# Estimates from a network trained on simulations for materials that may not exist

monoclinic Sc4Se2S3(001) surface (space group C2/m) was studied in ML-r2SCAN, where its surface energy σ equals 0.54 J/m².

Within ML-r2SCAN, hexagonal Na5Ge3(11-22) surface (space group P63/mcm) is found to have a surface energy σ of 0.37 J/m².

Within ML-r2SCAN, shandite-type Pb2Pd3S2(01-12) surface is found to have a surface energy σ of 0.58 J/m².

monoclinic OsSr2N4(100) surface (space group P21/m) was studied in ML-r2SCAN, where its surface energy σ equals 0.55 J/m².